# Values estimated by a neural network for known or invented materials

## Cs2YCuP2 in Cc
ML-r2SCAN+rVV10 results
Ranganathan–Ostoja-Starzewski anisotropy index: 1.87

## InSiGeRh in I-42m
ML-r2SCAN results
ε2^inter(2 eV): 20.2

## EuMnO3 in Cmcm
ML-r2SCAN+U+rVV10 results
average volume per atom: 11.8 Å3/atom

## Co4IrAg4 in C2/m
ML-r2SCAN results
average volume per atom: 14.4 Å3/atom